Machine-learning estimates, not calculations

formula, functional, remark, result
Im-3m Nb(110) on I-42d CaGeN2(100), ML-r2SCAN+rVV10, this method failed a lab check: work of separation, work of separation per unit area 4.13 J/m²
cubic Cu₃TaS₄(100) deposited on tetragonal BaMoO₄(001), ML-r2SCAN+rVV10, -, work of separation per unit area 0.83 J/m²
Rh(001)/rock salt-structured MgO(110), ML-r2SCAN+rVV10, this method failed a lab check: a work of adhesion's change between two substrates, interface separation energy 2.12 J/m²
R32 Ni3S2(10-11) on Pm-3m NbIr3(100), ML-r2SCAN+rVV10, -, work of separation per unit area 3.4 J/m²
orthorhombic Ag₃Sn(021) deposited on trigonal AgScSe₂(10-12), ML-r2SCAN+rVV10, this method failed a lab check: work of separation, work of separation per unit area 0.89 J/m²
orthorhombic CrB(111) deposited on tetragonal AlInAs₂(100) [zincblende (110)], ML-r2SCAN+rVV10, this method failed a lab check: work of separation, work of separation per unit area 1.81 J/m²
cubic RuAl(110) deposited on TiSi2-type RuAl₂(001), ML-r2SCAN+rVV10, this method failed a lab check: work of separation, work of separation per unit area 4.28 J/m²
α-BiTaO₄(010) deposited on α-SnWO₄(010), ML-r2SCAN+rVV10, -, work of separation per unit area 1.5 J/m²
tetragonal BaWO₄(001) deposited on cubic FeS₂(100), ML-r2SCAN+rVV10, -, work of separation per unit area 1.18 J/m²
rhombohedral RbTmO₂(10-14) deposited on cubic ZrO₂(110), ML-r2SCAN+rVV10, -, work of separation per unit area 1.52 J/m²
orthorhombic perovskite NaMgF₃(101) deposited on orthorhombic Bi₂TeO₆(010), ML-r2SCAN+rVV10, -, work of separation per unit area 1.35 J/m²
trigonal Co₂AlSi₂(11-20) deposited on α-W(110), ML-r2SCAN+rVV10, -, work of separation per unit area 4.77 J/m²
α-Ti₂Se(010) deposited on monoclinic ZnWO₄(110), ML-r2SCAN+rVV10, this method failed a lab check: work of separation, work of separation per unit area 2.6 J/m²
Pm-3m ZrRh3(100) on Pm-3m Cu3Au(110), ML-r2SCAN+rVV10, -, work of separation per unit area 3.87 J/m²
orthorhombic Sb₂S₃(100) deposited on orthorhombic BaAu₂P₄(111), ML-r2SCAN+rVV10, -, work of separation per unit area 0.85 J/m²
Imm2 Cu2SnTe3(121) on Cmcm CaAg(001), ML-r2SCAN+rVV10, -, work of separation per unit area 1.53 J/m²
hexagonal Zr₅Al₃C(10-10) deposited on cubic Cu₃TaSe₄(110), ML-r2SCAN+rVV10, this method failed a lab check: work of separation, work of separation per unit area 1.83 J/m²
cubic LaSb(100) deposited on hexagonal MoS₂(0001), ML-r2SCAN+rVV10, this method failed a lab check: work of separation, work of separation per unit area 0.42 J/m²
cubic RbGeI₃(100) deposited on trigonal BaZnO₂(01-12), ML-r2SCAN+rVV10, -, work of separation per unit area 0.84 J/m²
I4/mcm Pt3Ge(101) on C2/c Pd5B2(100), ML-r2SCAN+rVV10, -, work of separation per unit area 3.13 J/m²
orthorhombic Cu₃Ge(100) deposited on rhombohedral Sr₂NI(10-14), ML-r2SCAN+rVV10, this method failed a lab check: work of separation, work of separation per unit area 1.03 J/m²
MoSi2-type TaNi₂(110) deposited on hexagonal SrAg₅(0001), ML-r2SCAN+rVV10, -, work of separation per unit area 2.62 J/m²
Pm-3m ScF3(110) on Fm-3m Cs2ZrCl6(110), ML-r2SCAN+rVV10, -, work of separation per unit area 0.31 J/m²
Pm-3m VIr3(110) on Im-3m Cr(110), ML-r2SCAN+rVV10, -, work of separation per unit area 5.54 J/m²
fcc Cu(110) deposited on body-centered tetragonal In(101), ML-r2SCAN+rVV10, -, work of separation per unit area 2.24 J/m²
rock-salt MgO(100) deposited on rhombohedral TlBiS₂(0001), ML-r2SCAN+rVV10, -, work of separation per unit area 0.22 J/m²
orthorhombic Pt₂Ge₃(201) deposited on orthorhombic Hf₃AlN(021), ML-r2SCAN+rVV10, -, work of separation per unit area 3.67 J/m²
P6/mmm TaB2(0001) on Fm-3m CoSi2(110), ML-r2SCAN+rVV10, -, work of separation per unit area 4.94 J/m²
β-NaN₃(01-12) deposited on cubic FeS₂(100), ML-r2SCAN+rVV10, -, work of separation per unit area 0.49 J/m²
orthorhombic ZrSi(010) deposited on L12 VRh₃(111), ML-r2SCAN+rVV10, -, work of separation per unit area 4.36 J/m²
Pm-3m CsPbBr3(110) on P21/m HfSe3(10-1), ML-r2SCAN+rVV10, -, work of separation per unit area 0.27 J/m²
hexagonal ZrB₂(10-11) deposited on tetragonal TaP(001), ML-r2SCAN+rVV10, -, work of separation per unit area 4.4 J/m²